| Formula | Space group | Method | Modulus of rigidity (G) [GPa] |
|---|---|---|---|
| GaYBa2O5 | Cmc21 | ML-r2SCAN | 40.2 |